These calculated values have been blurred a little, so none is exact.

With the approximate HSE06 functional, the metastable (3−/2−) thermodynamic transition level above the valence band edge for In on Hf's site next to Mg on Hf's site in monoclinic HfO2 (P21/c) works out to 0.84 eV.
Here the metastable (4−/3−) thermodynamic transition level above the valence band edge for Ta<sub>Hf</sub>–H<sub>i</sub> in ferroelectric orthorhombic HfO<sub>2</sub> is given by approximate HSE06 as about 5.92 eV.
The approximate HSE06 functional places the metastable (0/1+) thermodynamic transition level above the valence band edge for H<sub>i</sub>–H<sub>i</sub> in rutile (TiO<sub>2</sub>) (remark: sensitive to the host's soft mode) at 2.83 eV.
Going by approximate r2SCAN, the metastable (2−/1−) thermodynamic transition level above the valence band edge for Ge<sub>Al</sub>–Va<sub>N</sub> in AlN should be 3.60 eV.
The approximate PBE0 value of the metastable (1−/0) thermodynamic transition level above the valence band edge for Mg<sub>Zn</sub>–Va<sub>In</sub> in ZnGaInO<sub>4</sub> (P2/m, ordered arrangement of the alloy atoms) (remark: the host may rearrange around Mg_Zn–v_In(0); Mg_Zn–v_In can rearrange into a lower defect) is about 1.64 eV.
The approximate r2SCAN metastable (1+/2+) thermodynamic transition level above the valence band edge for Na<sub>Zn</sub>–S<sub>O</sub> in ZnO is about 0.1 eV.
Density functional theory with approximate HSE06 puts the metastable (4−/3−) thermodynamic transition level above the valence band edge for O<sub>i</sub>–O<sub>i</sub> in polar orthorhombic HfO<sub>2</sub> (Pca2<sub>1</sub>) (remark: O_i–O_i(-4) may not be converged) at about 1.8 eV.
Density functional theory with approximate r2SCAN puts the metastable (4+/5+) thermodynamic transition level above the valence band edge for Mo<sub>In</sub>–N<sub>O</sub> in c-In<sub>2</sub>O<sub>3</sub> (remark: the host may rearrange around Mo_In–N_O(+4)) at about -0.81 eV.
Approximate HSE06 metastable (1−/0) thermodynamic transition level above the valence band edge for a vacancy of Al next to interstitial H in rhombohedral LaAlO3 (R-3c) (remark: the host may rearrange around v_Al–H_i(0)): about 1.35 eV.
Approximate r2SCAN | Sb<sub>Sn</sub>–Va<sub>O</sub> in tetragonal rutile SnO<sub>2</sub> | metastable (1+/2+) thermodynamic transition level above the valence band edge | about 0.73 eV
The approximate r2SCAN result for the metastable (3+/4+) thermodynamic transition level above the valence band edge of C<sub>O</sub>–C<sub>O</sub> in monoclinic HfO<sub>2</sub> (remark: C_O–C_O(+4) has rearranged away from the named sites; a level of C_O–C_O may be missing) is 2.1 eV.
The value we adopt for the approximate HSE06 metastable (0/1+) thermodynamic transition level above the valence band edge of La on Ca's site next to interstitial H in CaF2 (Fm-3m) is 4.79 eV.
Note on a vacancy of As next to interstitial H in zinc-blende AlAs (F-43m): metastable (1+/2+) thermodynamic transition level above the valence band edge with approximate HSE06 is about 1.34 eV.
Using approximate r2SCAN, we find that the metastable (1−/0) thermodynamic transition level above the valence band edge for B<sub>Si</sub>–P<sub>Si</sub> in sinoite (Si<sub>2</sub>N<sub>2</sub>O) is about 5.69 eV.
The approximate HSE06 value of the metastable (1−/0) thermodynamic transition level above the valence band edge for Ge<sub>Zr</sub>–Mg<sub>Zr</sub> in monoclinic ZrO<sub>2</sub> (remark: the host may rearrange around Ge_Zr–Mg_Zr(0)) is about 2.27 eV.
The value we adopt for the approximate HSE06 metastable (3−/2−) thermodynamic transition level above the valence band edge of In<sub>Hf</sub>–Sn<sub>Hf</sub> in monoclinic HfO<sub>2</sub> is about 3.93 eV.
With approximate HSE06, the metastable (0/1+) thermodynamic transition level above the valence band edge for Ge<sub>Si</sub>–H<sub>i</sub> in alpha-quartz SiO<sub>2</sub> is about 4.85 eV.
As for C<sub>O</sub>–Mg<sub>Hf</sub> in ordered Hf<sub>0.5</sub>Zr<sub>0.5</sub>O<sub>2</sub> (Pc, ordered arrangement of the alloy atoms), the metastable (3−/2−) thermodynamic transition level above the valence band edge with approximate HSE06 comes out at about 4.3 eV.
